Machine-learning estimates, not calculations

Interstitial Cr diffusion in monoclinic HfO2 in P2_1/c (net charge 0) was studied in surrogate HSE06 hybrid DFT, where its migration barrier equals 2.58 eV.
Ni-vacancy-assisted migration of Ni-site Ba in orthorhombic NiSi in Pnma was studied in ML-predicted r2SCAN meta-GGA, where its migration barrier equals 2.74 eV.
As-vacancy-assisted migration of As-site C in AlAs (aluminum arsenide) (doubly negative) was studied in ML-estimated HSE06 hybrid DFT, where its migration barrier equals 2.61 eV.
Within estimated r2SCAN meta-GGA, Se migration by the interstitial mechanism in Y3Al5O12 in Ia-3d (garnet, charge +2) is found to have a migration barrier of 1.27 eV.